Surrogate-model predictions

{"formula": "SiC", "sg": "P63mc", "case": "Lu migration by the interstitial mechanism, 4H, charge +3", "xc": "ML-r²SCAN", "migration barrier [eV]": 2.36}
{"formula": "fluorite-type cobalt disilicide", "sg": "Fm-3m", "case": "diffusion of cobalt-site fluorine via cobalt vacancies", "xc": "ML-estimated r²SCAN", "migration barrier [eV]": 2.66}
{"formula": "alpha-quartz SiO2", "sg": "P3221", "case": "Al on Si's site next to Nb on Si's site", "xc": "ML-predicted HSE06", "binding energy (energy cost of separating the pair) for neutral defects [eV]": 4.39}
{"formula": "CuAu-I ordered InGaAs2", "sg": "P-4m2", "case": "F on As's site next to Fe on In's site, an ordered alloy", "xc": "estimated HSE06", "binding energy (energy cost of separating the pair) for neutral defects [eV]": 1.09}
{"formula": "wurtzite zinc(II) oxide", "sg": "P63mc", "case": "Lu(Zn)-Va(Zn)", "xc": "ML-estimated HSE06", "binding energy (energy cost of separating the pair) for neutral defects [eV]": 2.7}
{"formula": "diamond-cubic Ge", "sg": "Fd-3m", "case": "Si on Ge's site next to Zn on Ge's site", "xc": "surrogate HSE06", "binding energy (energy cost of separating the pair) for neutral defects [eV]": -0.05}
{"formula": "anatase (titania)", "case": "Mg(Ti)-Si(Ti)", "xc": "ML-estimated HSE06", "binding energy (energy cost of separating the pair) for (Mg(Ti)–Si(Ti))′′ formed from Mg(Ti)′′ + Si(Ti)^× [eV]": 0.18}
{"formula": "Si", "sg": "Fd-3m", "case": "Se migration by the vacancy mechanism, diamond-cubic, on Si's site, paired with a vacancy of Si, charge -2", "xc": "surrogate r²SCAN", "migration barrier [eV]": 1.68}
{"formula": "zinc-blende InP", "sg": "F-43m", "case": "P on In's site next to interstitial Ni", "xc": "ML-HSE06", "remark": "shallow levels aren't counted", "(0/+) level relative to the valence band maximum [eV]": 0.86}
{"formula": "hexagonal gallium(III) nitride", "case": "C(Ga)-Fe(i)", "xc": "ML-HSE06", "binding energy (energy cost of separating the pair) for (C(Ga)–Fe(i))^•• formed from C(Ga)^• + Fe(i)^• [eV]": 0.83}
{"formula": "antiferrodistortive STO", "case": "Cl(O)-Si(Ti)", "xc": "ML-predicted HSE06", "binding energy (energy cost of separating the pair) for Fermi level at the conduction band minimum [eV]": 0.15}
{"formula": "C-type yttria", "case": "Al(Y)-Ta(Y)", "xc": "ML-predicted HSE06", "remark": "shallow levels aren't counted", "(-/0) level relative to the valence band maximum [eV]": 5.19}